Estimated by a model fitted to DFT

Bi(0001) on TiAl-ended Ti3AlN(001) (antiperovskite structure) by ML-r²SCAN+rVV10 (remark: this method has passed no lab check, and failed one on pairs that react) => work of interfacial separation per unit area 1.13 J m⁻²
Rh(001) on Sb2O3(100) (valentinite structure) by ML-r²SCAN+rVV10 (remark: this method failed a lab check: a work of adhesion's change between two substrates) => work of interfacial separation per unit area 1.05 J m⁻²
Pb(001) coating on RuB₂(110) (ruthenium diboride structure) by ML-r²SCAN+rVV10 (remark: this method has passed no lab check, and failed one on pairs that react) => work of interfacial separation per unit area 1.6 J m⁻²
film of β-Mg₂Si(111) on trigonal SnSe₂(0001) by ML-r²SCAN+rVV10 => interface separation energy 0.73 J m⁻²
Pm-3m YPt3(111) on P63mc ZnO(11-20) by ML-r²SCAN+rVV10 (remark: this method failed a lab check: work of separation) => interface separation energy 1.94 J m⁻²
Pnnm CrB4(001) on P63/mmc ZrNi3(0001) by ML-r²SCAN+rVV10 => interface separation energy 5.07 J m⁻²
In(101) on V2C(111) (ζ-Fe2N structure) by ML-r²SCAN+rVV10 (remark: this method has passed no lab check, and failed one on pairs that react) => work of interfacial separation per unit area 2.46 J m⁻²
Ni(001) coating on Pd₂Si(112̄1) (Fe2P structure) by ML-r²SCAN+rVV10 (remark: this method has passed no lab check, and failed one on pairs that react) => work of interfacial separation per unit area 4.03 J m⁻²
P21/m HfTe3(001) on Pnnm FeSe2(001) by ML-r²SCAN+rVV10 (remark: this method failed a lab check: work of separation) => interface separation energy 0.52 J m⁻²
film of cubic NbO(100) on cubic BaMoO₃(111) by ML-r²SCAN+rVV10 => interface separation energy 2.68 J m⁻²
Pm-3m LaPd3(111) on Pm-3m YB6(111) by ML-r²SCAN+rVV10 => interface separation energy 3.03 J m⁻²
film of hexagonal ScB₂(0001) on CrSi2-type NbGe₂(0001) by ML-r²SCAN+rVV10 => interface separation energy 4.1 J m⁻²
I41/amd Sn(110) on Fm-3m Li3Sb(100) by ML-r²SCAN+rVV10 (remark: this method failed a lab check: work of separation) => interface separation energy 1 J m⁻²
P63/mmc Pr(0001) on I41/amd SrCu2O2(100) by ML-r²SCAN+rVV10 (remark: this method failed a lab check: work of separation) => interface separation energy 1.7 J m⁻²
Be(0001) coating on HfN(001) (rock salt structure) by ML-r²SCAN+rVV10 (remark: this method has passed no lab check, and failed one on pairs that react) => work of interfacial separation per unit area 2.63 J m⁻²
film of L12 VRh₃(100) on hexagonal ZrNi₃(0001) by ML-r²SCAN+rVV10 => interface separation energy 4.67 J m⁻²
film of cubic YPt₃(110) on cubic BN(110) by ML-r²SCAN+rVV10 (remark: this method failed a lab check: work of separation) => interface separation energy 1.88 J m⁻²
film of fcc Cu(100) on D03 LaMg₃(100) by ML-r²SCAN+rVV10 => interface separation energy 2.24 J m⁻²
film of hexagonal Zr₅Ge₃(101̄0) on orthorhombic LaScO₃(100) by ML-r²SCAN+rVV10 (remark: this method failed a lab check: work of separation) => interface separation energy 2.29 J m⁻²
film of face-centered cubic Ag(111) on cubic LaSn₃(111) by ML-r²SCAN+rVV10 => interface separation energy 1.6 J m⁻²
P21/c TaON(100) on P2/c YTaO4(001) by ML-r²SCAN+rVV10 => interface separation energy 2.58 J m⁻²
Ni(111) coating on W₂B(101) (CuAl2 structure) by ML-r²SCAN+rVV10 (remark: this method has passed no lab check, and failed one on pairs that react) => work of interfacial separation per unit area 5.01 J m⁻²
film of marcasite-type NiSb₂(010) on monoclinic Zn₂V₂O₇(021) by ML-r²SCAN+rVV10 (remark: this method failed a lab check: work of separation) => interface separation energy 0.73 J m⁻²
film of tetragonal Zr₅Te₄(110) on 2H delafossite AgAlO₂(112̄0) by ML-r²SCAN+rVV10 (remark: this method failed a lab check: work of separation) => interface separation energy 1.25 J m⁻²